# Output of a DFT surrogate for known or invented materials (not simulated directly)

Within ML-r²SCAN shifted to the HSE06 gap, IrAsS (space group P213) is found to have a η_max of an ideal 0.5 μm thick solar cell (direct transitions only) of 5.3 %.
Ca(BrO₃)₂ (space group R3c) was studied in ML-r²SCAN shifted to the HSE06 gap, where its η_max of an ideal 0.5 μm thick solar cell (direct transitions only) equals 0.0 %.
Rb₂OsOCl₅ (space group I4mm) was studied in ML-r²SCAN+rVV10 shifted to the HSE06 gap, where its η_max of an ideal 0.5 μm thick solar cell (direct transitions only) equals 5.6 %.
Within ML-r²SCAN+U shifted to the HSE06 gap, BaCrSiO5 (space group P-1) is found to have a η_max of an ideal 0.5 μm thick solar cell (direct transitions only) of 22.5 %.
AuAl₅S₈ (space group C2) was studied in ML-r²SCAN+rVV10 shifted to the HSE06 gap, where its η_max of an ideal 0.5 μm thick solar cell (direct transitions only) equals 5.1 %.
Within ML-r²SCAN+rVV10 shifted to the HSE06 gap, Rb₄Re₂OI₁₀ (space group Pbca) is found to have a η_max of an ideal 0.5 μm thick solar cell (direct transitions only) of 15.1 %.
Mg2ClBrF2 (space group P4mm) was studied in ML-r²SCAN shifted to the HSE06 gap with spin–orbit coupling, where its η_max of an ideal 0.5 μm thick solar cell (direct transitions only) equals 0.0 %.
Cr₃Si₂O₁₃ (space group P2₁3) was studied in ML-r²SCAN shifted to the HSE06 gap, where its η_max of an ideal 0.5 μm thick solar cell (direct transitions only) equals 1.2 %.
Within ML-r²SCAN+rVV10 shifted to the HSE06 gap, InSbO₃ (space group Pccn) is found to have a η_max of an ideal 0.5 μm thick solar cell (direct transitions only) of 1.1 %.
Fr₅Rb₅V₂O₈F₄ (space group Cc) was studied in ML-r²SCAN+rVV10 shifted to the HSE06 gap, where its η_max of an ideal 0.5 μm thick solar cell (direct transitions only) equals 0.1 %.
Within ML-r²SCAN+U shifted to the HSE06 gap, Sr₂Sc₂O₅ (space group Fmmm) is found to have a η_max of an ideal 0.5 μm thick solar cell (direct transitions only) of 0.0 %.
Zn₄MnTe₄Se (space group I4̄) was studied in ML-r²SCAN+rVV10 shifted to the HSE06 gap, where its η_max of an ideal 0.5 μm thick solar cell (direct transitions only) equals 12.9 %.
Cs₃AsTe₃ (space group P2₁3) was studied in ML-r²SCAN+rVV10 shifted to the HSE06 gap, where its η_max of an ideal 0.5 μm thick solar cell (direct transitions only) equals 16.1 %.
Ba₃Gd₂O₆ (space group I4/mmm) was studied in ML-r²SCAN shifted to the HSE06 gap, where its η_max of an ideal 0.5 μm thick solar cell (direct transitions only) equals 0.0 %.
Sr₂Li₂Se₂S (space group C2/m) was studied in ML-r²SCAN+rVV10 shifted to the HSE06 gap, where its η_max of an ideal 0.5 μm thick solar cell (direct transitions only) equals 0.3 %.
Within ML-r²SCAN shifted to the HSE06 gap, Hf2TeO6 (space group P21) is found to have a η_max of an ideal 0.5 μm thick solar cell (direct transitions only) of 0.0 %.